Surrogate-model predictions

- monoclinic HfO2 [P21/c], Cd on Hf's site next to interstitial F: ML-DFT-HSE06 (remark: shallow levels aren't counted) transition level above valence band (-1/-3) 1.92 eV